These calculated values have been blurred a little, so none is exact

polar orthorhombic HfO2, nearest-neighbor pair of a Zr atom occupying a Hf site and Mg in place of one Hf atom | approximate HSE06 | binding energy (positive if they attract) (Fermi level at mid-gap): 0.1 eV
fluorite CaF2, O at a site normally held by F in the first coordination shell of Y at a site normally held by Ca | approximate HSE06 | energy lowering upon pairing, O_F(-1) + Y_Ca(+1) → O_F–Y_Ca(0): 1.25 eV
bixbyite In2O3 (Ia-3), Zr_In-O_i pair | approximate HSE06 | binding energy for Zr_In(+1) + O_i(+1) → Zr_In–O_i(+2): -0.21 eV
β-Ga2O3 (C2/m), Fe_Ga-N_O complex | approximate HSE06 | charge-neutral pair binding energy: 0.39 eV
wurtzite ZnO (P63mc), one Ga atom in place of a host Zn atom in the first coordination shell of N occupying one O site | approximate HSE06 | binding energy evaluated at the conduction band's bottom: 1.08 eV
alpha-GaN, Mg_Ga-V_N pair | approximate HSE06 | binding energy (positive if they attract) (Mg_Ga(-1) + v_N(+3) → Mg_Ga–v_N(+2)): 1.23 eV
rutile TiO2, one Mg atom in place of a host Ti atom and one Ga atom in place of a host Ti atom side by side | approximate HSE06 (remark: sensitive to the host's soft mode; Ga_Ti–Mg_Ti(0) may not be converged) | energy released by the reaction Ga_Ti(0) + Mg_Ti(0) → Ga_Ti–Mg_Ti(0): -0.11 eV
zinc-blende GaAs, nearest-neighbor pair of a vacancy on the As site and Ga at an As site | approximate HSE06 (remark: Ga_As–v_As can rearrange into a lower defect; v_As can rearrange into a lower defect) | binding energy evaluated at the valence band's top: 0.44 eV
4H-SiC, P in place of one C atom beside a P_C substitution | approximate HSE06 | binding energy (positive if they attract) (between neutral defects): -0.73 eV
hexagonal La2O3, nearest-neighbour pair of one Sr atom in place of a host La atom and Al on the La sublattice | approximate HSE06 | charge-neutral pair binding energy: 0.44 eV
bulk 2H-MoS2, Se on the S sublattice directly beside W on the Mo sublattice | approximate HSE06 | binding energy of the pair in charge state 0: -0.26 eV
monoclinic ZrO2, Y_Zr substitutional defect immediately neighbouring Sr on the Zr sublattice | approximate HSE06 (remark: the host may rearrange around Sr_Zr–Y_Zr(0); the host may rearrange around Sr_Zr(0)) | association energy for Sr_Zr(0) + Y_Zr(0) → Sr_Zr–Y_Zr(0): 0.75 eV